Estimated by a model fitted to DFT

compound	theory	remark	work of interfacial separation [J/m2]
Pm-3m NiAl(110) on Pnma Na2S5(110)	ML-estimated r²SCAN+rVV10	this method failed a lab check: work of separation	1.2
orthorhombic V2B3(010) on top of B2 LiTl(100)	ML-estimated r²SCAN+rVV10	-	2.34
rhombohedral NdAlO3(10-14) on top of monoclinic LaTaO4(100)	ML-estimated r²SCAN+rVV10	-	1.63
rhombohedral NaScO2(0001) on top of hexagonal ZnO(0001)B	ML-estimated r²SCAN+rVV10	-	2.12
α-BaCu2Se2(101) on top of hexagonal MnTe(0001)	ML-estimated r²SCAN+rVV10	-	1.21
cubic Ba3SnO(111) on top of tetragonal NbAs(103)	ML-estimated r²SCAN+rVV10	-	1.66
cubic BaMoO3(110) on top of monoclinic TaSe3(001)	ML-estimated r²SCAN+rVV10	-	0.81
I4/mcm Zr2Si(101) on Im-3m V(110)	ML-estimated r²SCAN+rVV10	-	3.78